ML estimates for real and hypothetical materials (not first-principles results)

formula, symmetry, system, theory, electron work function [eV]
CrNb7Si8O32, P42/mnm, (1 0 0) slab, ML-DFT (r2SCAN), 5.07